Approximate values from a learned model for possibly hypothetical materials (not calculations)

## KGe3TaO9 in P-6c2, one germanium and one tantalum atom with their lattice sites swapped, charge: 0
ML-r²SCAN results
swap energy ΔE_swap for two nearby atoms: 1.37 eV

## Tb3Ni7B2 in P6_3/mmc, one boron and one nickel atom with their lattice sites swapped, charge: 0
ML-r²SCAN results
swap energy ΔE_swap for two nearby atoms: 1.85 eV

## SrMo2 in Fd-3m, one molybdenum and one strontium atom with their lattice sites swapped, charge: 0
ML-r²SCAN results
swap energy ΔE_swap for two nearby atoms: 2.81 eV

## La2Pb2O7 in Fd-3m, one lanthanum and one lead atom with their lattice sites swapped, charge: 0
ML-r²SCAN results
swap energy ΔE_swap for two nearby atoms: 1.96 eV

## orthorhombic indium vanadate, one indium and one vanadium atom with their lattice sites swapped, charge: 0
ML-r²SCAN results
swap energy ΔE_swap for two nearby atoms: 3.80 eV

## Ca3EuTi4O12 in Pm, one calcium and one europium atom with their lattice sites swapped, charge: 0
ML-r²SCAN results
swap energy ΔE_swap for two nearby atoms: 0.33 eV

## AuSnS in P2_13, one tin and one sulfur atom with their lattice sites swapped, charge: 0
ML-r2SCAN+rVV10 results
swap energy ΔE_swap for two nearby atoms: 1.86 eV

## Li7SbO6 in R3, one lithium and one antimony atom with their lattice sites swapped, charge: 0
ML-r²SCAN results
swap energy ΔE_swap for two nearby atoms: 3.04 eV

## ZrNb2Si in Cmcm, one silicon and one niobium atom with their lattice sites swapped, charge: 0
ML-r²SCAN results
swap energy ΔE_swap for two nearby atoms: 2.18 eV

## La2Ta2O7Cl2 in P4_2/m, one chlorine and one lanthanum atom with their lattice sites swapped, charge: 0
ML-r²SCAN results
swap energy ΔE_swap for two nearby atoms: 7.49 eV

## PdTeO4 in Pbcn, one palladium and one tellurium atom with their lattice sites swapped, charge: 0
ML-r²SCAN results
swap energy ΔE_swap for two nearby atoms: 2.04 eV

## GaRh3 in Pm-3m, one rhodium and one gallium atom with their lattice sites swapped, charge: 0
ML-r²SCAN results
swap energy ΔE_swap for two nearby atoms: 0.81 eV

## Ba2Ti14Cd2N15 in P-3m1, Ti and Cd on each other's sites, charge: 0
ML-r²SCAN results
swap energy ΔE_swap for two nearby atoms: 2.51 eV

## Cu3TaS4 in I-42m, Cu and Ta on each other's sites, charge: 0
ML-r²SCAN results
swap energy ΔE_swap for two nearby atoms: 2.75 eV

## Zn4Al11 in P-1, one aluminum and one zinc atom with their lattice sites swapped, charge: 0
ML-r²SCAN results
swap energy ΔE_swap for two nearby atoms: 0.00 eV

## CdAs2 (cadmium diarsenide) in P4_12_12, one cadmium and one arsenic atom with their lattice sites swapped, charge: 0
ML-r2SCAN+rVV10 results
swap energy ΔE_swap for two nearby atoms: 2.26 eV

## Hf2CoSi2 in C2/m, Co and Si on each other's sites, charge: 0
ML-r²SCAN results
swap energy ΔE_swap for two nearby atoms: 2.27 eV

## CoBiAs in P2_1/c, one arsenic and one cobalt atom with their lattice sites swapped, charge: 0
ML-r²SCAN results
swap energy ΔE_swap for two nearby atoms: 3.79 eV

## Co5Al8 in R3m, one aluminum and one cobalt atom with their lattice sites swapped, charge: 0
ML-r²SCAN results
swap energy ΔE_swap for two nearby atoms: 0.78 eV

## Sc6WO12 in R-3, one scandium and one tungsten atom with their lattice sites swapped, charge: 0
ML-r²SCAN results
swap energy ΔE_swap for two nearby atoms: 1.43 eV

## In3Co2SiNi6Ge4 in Pnma, one germanium and one indium atom with their lattice sites swapped, charge: 0
ML-r²SCAN results
swap energy ΔE_swap for two nearby atoms: 0.51 eV

## La3GaCl in Pm-3m, one gallium and one lanthanum atom with their lattice sites swapped, charge: 0
ML-r2SCAN+rVV10 results
swap energy ΔE_swap for two nearby atoms: 3.43 eV

## CaThBi2 in P4/mmm, Bi and Th on each other's sites, charge: 0
ML-r²SCAN results
swap energy ΔE_swap for two nearby atoms: 4.14 eV

## LaIr2Sn2 in P4/mmm, one iridium and one tin atom with their lattice sites swapped, charge: 0
ML-r²SCAN results
swap energy ΔE_swap for two nearby atoms: 2.01 eV

## Ga3C in P-4m2, one carbon and one gallium atom with their lattice sites swapped, charge: 0
ML-r²SCAN results
swap energy ΔE_swap for two nearby atoms: 2.78 eV

## tetragonal Nb5Ge3, one germanium and one niobium atom with their lattice sites swapped, charge: 0
ML-r²SCAN results
swap energy ΔE_swap for two nearby atoms: 3.60 eV

## CsTm2Cu3Se5 in Cmcm, Tm and Cu on each other's sites, charge: 0
ML-r2SCAN+rVV10 results
swap energy ΔE_swap for two nearby atoms: 2.93 eV

## Ta2Zn2As4O13 in C2/m, one zinc and one tantalum atom with their lattice sites swapped, charge: 0
ML-r²SCAN results
swap energy ΔE_swap for two nearby atoms: 1.97 eV

## Ag6GeO4(TeO4) in I41/amd, Ag and Ge on each other's sites, charge: 0
ML-r²SCAN results
swap energy ΔE_swap for two nearby atoms: 4.39 eV

## FeCo7 in Fmmm, one cobalt and one iron atom with their lattice sites swapped, charge: 0
ML-r²SCAN results
swap energy ΔE_swap for two nearby atoms: -0.04 eV

## La2Li2O5 in C2/m, one lithium and one lanthanum atom with their lattice sites swapped, charge: 0
ML-r²SCAN results
swap energy ΔE_swap for two nearby atoms: 1.78 eV

## LaMg2 in P6/mmm, one magnesium and one lanthanum atom with their lattice sites swapped, charge: 0
ML-r²SCAN results
swap energy ΔE_swap for two nearby atoms: 0.89 eV